# Values estimated by a neural network for materials that may not exist (not simulated directly)

With ML-DFT (r2SCAN), we obtain for the (0001) surface of In2Ga3O6N (space group P3m1) a valence band maximum below the vacuum level of 6.9 eV. Calculations on a 6H SiC(0001)B/IrAs2(010) (Pnnm) junction with ML-r2SCAN+rVV10 (remark: this method failed a lab check) yield a work of separation W_sep of 2.6 J/m2. With ML-DFT (r2SCAN), we obtain for monoclinic ScY3S6 (space group P21/m) a static dielectric constant of 17. Calculations on Cd(0001)/Ti2N(101) with ML-r2SCAN+rVV10 (remark: this method failed a lab check) yield a work of separation W_sep of 2.2 J/m2. Calculations on Ca5Co2Y2O12 (space group P-1) with ML-r2SCAN+U yield an electron band mass of 14 m_e. With ML-r2SCAN+rVV10 with HSE06 band edges, we obtain for TiN(110)/SnS2 monolayer (remark: this method failed a lab check) a φ_Bn of 0.4 eV. Calculations on hexagonal Ta2Mn3Ga (space group P63/mmc) with ML-DFT (r2SCAN) yield an unscreened plasma frequency of 1.7 eV. Calculations on the NaTaxSb1−xO3 (x = 0.25)/CaZrxTi1−xO3 (x = 0.5) heterojunction on SrGeO3(001) with an ML model of a dielectric-dependent hybrid+SOC (remark: this method failed a lab check) yield a band offset VBM(NaTa0.25Sb0.75O3) − VBM(CaZr0.5Ti0.5O3) of -0.7 eV.